Approximate values from a learned model for materials that may not exist

When orthorhombic YAg₄Ga₂ in Cmmm is calculated with ML-r²SCAN, the estimated bandgap is 0.0 eV.
When Rh2Ge in Pnma is calculated with ML-vdW-DF3-opt2, the estimated bandgap is 0.0 eV.
We ran ML-r²SCAN on cubic Mg₄Mn₁₂SiSn₁₈ in Fd-3m and found that its estimated bandgap is 0.0 eV.
When monoclinic Zr₉Ge₃Ir in P2₁/m is calculated with ML-r²SCAN, the estimated bandgap is 0.0 eV.